Estimated by a model fitted to DFT

ML-predicted r2SCAN+rVV10 predicts that the I4/m Zr₅Te₄(100)/Pm3̄m LaMg(110) interface has an ideal work of separation of 1.13 J m⁻². ML-predicted r2SCAN+rVV10 gives a Ca(111)/O-terminated PdCoO₂(0001) (delafossite type) stack (remark: this method has passed no lab check, and failed one on pairs that react) an ideal work of separation of 5.27 J m⁻². ML-predicted r2SCAN+rVV10 gives P4/mmm MnPt(101) on Fm-3m KH(100) (remark: this method failed a lab check: work of separation) an ideal work of separation of 0.87 J m⁻². ML-predicted r2SCAN+rVV10 predicts that the Fm3̄m Co₂MnGa(111)/R3̄m TlBiTe₂(0001) interface (remark: this method failed a lab check: work of separation) has an ideal work of separation of 1.31 J m⁻². ML-predicted r2SCAN+rVV10 gives the Cmc2₁ MoP₂(010)/P2₁3 RuGe(100) interface (remark: this method failed a lab check: work of separation) an ideal work of separation of 2.6 J m⁻². ML-predicted r2SCAN+rVV10 gives the P6₃/mmc Nb₂AlC(0001)/Fm3̄m ZrN(100) interface an ideal work of separation of 2.68 J m⁻². ML-predicted r2SCAN+rVV10 gives Pnma Ni2Si(001) on I-42d CuBSe2(101) (remark: this method failed a lab check: work of separation) an ideal work of separation of 2.1 J m⁻². ML-predicted r2SCAN+rVV10 gives the Pm3̄n Mo₃Ga(100)/P6₃/mmc Ho(101̄0) interface an ideal work of separation of 3.61 J m⁻². ML-predicted r2SCAN+rVV10 predicts that the Pmn2₁ Ag₃AsS₄(010)/R3̄m NaLuS₂(0001) interface has an ideal work of separation of 0.42 J m⁻². ML-predicted r2SCAN+rVV10 predicts that a CuZn(110)/Ta-terminated Ta₂N(101̄1) (ε-Fe2N type) stack (remark: this method has passed no lab check, and failed one on pairs that react) has an ideal work of separation of 3.83 J m⁻². ML-predicted r2SCAN+rVV10 gives Pm-3m TbZn(111) on Fm-3m HoTe(100) an ideal work of separation of 1.62 J m⁻². ML-predicted r2SCAN+rVV10 gives the P4/mmm NbIr(110)/C2/m Ga₄GeO₈(201̄) interface (remark: this method failed a lab check: work of separation) an ideal work of separation of 1.38 J m⁻². ML-predicted r2SCAN+rVV10 predicts that the P6/mmm MgB₂(101̄1)/I4/mmm TiH₂(101) interface has an ideal work of separation of 2.3 J m⁻². ML-predicted r2SCAN+rVV10 predicts that Im-3m W(111) on I4/m Zr5Te4(110) has an ideal work of separation of 2.19 J m⁻². ML-predicted r2SCAN+rVV10 gives the Fm3̄m TaN(100)/Fd3̄m Pd₁₃Te₃(100) interface an ideal work of separation of 2.57 J m⁻². ML-predicted r2SCAN+rVV10 predicts that a Cr(110)/Sr-terminated SrZrO₃(101) (orthorhombic perovskite type) stack (remark: this method failed a lab check: a work of adhesion's change between two substrates) has an ideal work of separation of 1.56 J m⁻². ML-predicted r2SCAN+rVV10 gives C2 Ni5Ge3(100) on I4/mmm MoSi2(001) an ideal work of separation of 3.94 J m⁻². ML-predicted r2SCAN+rVV10 gives Pnma SrRuO3(010) on I4/mmm Sr2ZnN2(001) (remark: this method failed a lab check: work of separation) an ideal work of separation of 3.68 J m⁻². ML-predicted r2SCAN+rVV10 gives the Pm3̄m LaSn₃(110)/P4/nmm AgLaOS(102) interface (remark: this method failed a lab check: work of separation) an ideal work of separation of 1.18 J m⁻². ML-predicted r2SCAN+rVV10 gives Ta(110) on Mo2C(101) (ζ-Fe2N structure) (remark: this method has passed no lab check, and failed one on pairs that react) an ideal work of separation of 4.95 J m⁻². ML-predicted r2SCAN+rVV10 predicts that the I4/mmm Ca₄Bi₂O(001)/Fm3̄m PbS(100) interface has an ideal work of separation of 0.58 J m⁻². ML-predicted r2SCAN+rVV10 predicts that the Pnma Ni₂Si(001)/Pnma BaBr₂(100) interface (remark: this method failed a lab check: work of separation) has an ideal work of separation of 0.69 J m⁻². ML-predicted r2SCAN+rVV10 predicts that the Pm3̄m ZrIr₃(111)/Fm3̄m Rh(110) interface has an ideal work of separation of 4.69 J m⁻². ML-predicted r2SCAN+rVV10 gives the I4/mcm Ta₂B(101)/I4/mmm Gd₂BiO₂(103) interface an ideal work of separation of 2.69 J m⁻².